# Approximate values from a learned model for known or invented materials

Calculations on NiBeAs (F-43m, #216) with ML-r2SCAN meta-GGA yield a longitudinal wave velocity of 5.8 km s⁻¹.

With ML-r2SCAN meta-GGA, we obtain for Sr4TiCo4Ni6As9 (P4/nmm, #129) a 33 component of the elastic stiffness tensor in Voigt notation of 149 GPa.

With ML-r2SCAN meta-GGA, we obtain for Y3Sn8Zn3 (Immm, #71) a C_abs/V of a small sphere in water (400–700 nm) of 11 μm²/μm³.

Calculations on CaY5Mg4 (P4/mmm) with ML-r2SCAN meta-GGA yield a vt of 2.7 km s⁻¹.

With ML-r²SCAN+rVV10, we obtain for CaTe3S6 (Cmc21, #36) an estimated hydrostatic deformation potential of the gap (dE_g/dlnV) of 1.5 eV.

With ML-r2SCAN meta-GGA, we obtain for ZrNb3Mn8 (Cm, #8) a universal anisotropy of 0.05.

With ML-r2SCAN meta-GGA, we obtain for Th2PdRh (Fm-3m, #225) a R at λ = 650 nm of 56 %.

With ML-r²SCAN+U, we obtain for CuCa2TeO6 (P1, #1) a θ_Debye of 458 K.

Calculations on YCr2B6 (Immm, #71) with ML-r2SCAN meta-GGA yield a spectral width of the hyperbolic regime of 0.00 eV.

With ML-r2SCAN meta-GGA, we obtain for La2AgPa2O (I-4c2, #120) a bulk modulus −V(∂P/∂V) of 78 GPa.

Calculations on La3Ga4Sn12Rh3 (Pmc21) with ML-r2SCAN meta-GGA yield a bulk modulus −V(∂P/∂V) of 75 GPa.

Calculations on AgAl2Te3 (Imm2) with ML-r²SCAN+rVV10 yield a 66 component of the elastic stiffness tensor in Voigt notation of 9 GPa.

Calculations on Rb2LiAg3F12 (R-3, #148) with ML-r2SCAN meta-GGA yield a ρ of 4.4 g/cm3.

Calculations on Y2CrCu (Amm2, #38) with ML-r2SCAN meta-GGA yield an unscreened free-carrier plasma energy ħω_p of 2.7 eV.

Calculations on Hf(SeO3)2 (P21/c) with ML-r2SCAN meta-GGA yield a F_vib(298 K) of 31 meV/atom.

Calculations on a neutral vacancy on the Ba sublattice (V(Ba)) in Ba3Pd (Cmcm, #63) (Ba-rich) with ML-r2SCAN meta-GGA yield a defect formation energy without geometry optimisation of 1.7 eV.